Surrogate-model predictions

At the ML-r²SCAN+rVV10 level, Im-3m Li(111) on Fm-3m Pt(100) shows a work per unit area to separate the interface into two free surfaces of 4.13 J m⁻².

At the ML-r²SCAN+rVV10 level, P63/mmc Ho(10-10) on Pm-3m ScAl3(100) shows a work per unit area to separate the interface into two free surfaces of 2.67 J m⁻².

At the ML-r²SCAN+rVV10 level, SnSe₂(0001) (P-3m1) on RbTbS₂(10-14) (R-3m) shows a work per unit area to separate the interface into two free surfaces of 0.28 J m⁻².

At the ML-r²SCAN+rVV10 level, Cmcm Sr3Sn2O7(100) on Cmc21 SrBi2Ta2O9(100) shows a work per unit area to separate the interface into two free surfaces of 1.41 J m⁻².

At the ML-r²SCAN+rVV10 level, Pm-3m BaSnO3(100) on Cmc21 BaZnF4(010) shows a work per unit area to separate the interface into two free surfaces of 1.02 J m⁻².

According to ML-r²SCAN+rVV10, SiO₂(10-10) (P3₂21) on SrCaSn(100) (Pnma) has a work per unit area to separate the interface into two free surfaces of 2.55 J m⁻².

According to ML-r²SCAN+rVV10, CoAl(110) (Pm-3m) on AlF₃(01-12) (R-3c) (remark: this method failed a lab check: work of separation) has a work per unit area to separate the interface into two free surfaces of 0.46 J m⁻².

According to ML-r²SCAN+rVV10, P63/mmc PdTe(10-10) on Im-3m Na(110) has a work per unit area to separate the interface into two free surfaces of 1.45 J m⁻².

According to ML-r²SCAN+rVV10, NiGe(001) (Pnma) on Bi₂Ru₂O₇(100) (Fd-3m) has a work per unit area to separate the interface into two free surfaces of 2.35 J m⁻².

At the ML-r²SCAN+rVV10 level, YCo₅(10-10) (P6/mmm) on Er₂O₂Se(01-11) (P-3m1) (remark: this method failed a lab check: work of separation) shows a work per unit area to separate the interface into two free surfaces of 1.84 J m⁻².

At the ML-r²SCAN+rVV10 level, Ga(010)/Sc-terminated ScB₂(11−21) (remark: this method has passed no lab check, and failed one on pairs that react) shows a reversible work per unit area to separate the interface into two free surfaces of 2.48 J m⁻².

According to ML-r²SCAN+rVV10, Fe(110) (Im-3m) on PrScO₃(100) (Pnma) (remark: this method failed a lab check: work of separation) has a work per unit area to separate the interface into two free surfaces of 1.91 J m⁻².

At the ML-r²SCAN+rVV10 level, P4/mmm NbRu(110) on I4/mcm Hf2Ge(112) shows a work per unit area to separate the interface into two free surfaces of 3.98 J m⁻².

At the ML-r²SCAN+rVV10 level, YAg(110) (Pm-3m) on ZnTe(110) (F-43m) (remark: this method failed a lab check: work of separation) shows a work per unit area to separate the interface into two free surfaces of 1.54 J m⁻².

According to ML-r²SCAN+rVV10, K₃As(0001) (P6₃/mmc) on ZrSe₂(0001) (P-3m1) has a work per unit area to separate the interface into two free surfaces of 0.61 J m⁻².

At the ML-r²SCAN+rVV10 level, HoHg(110) (Pm-3m) on RuO₂(110) (P4₂/mnm) shows a work per unit area to separate the interface into two free surfaces of 4.03 J m⁻².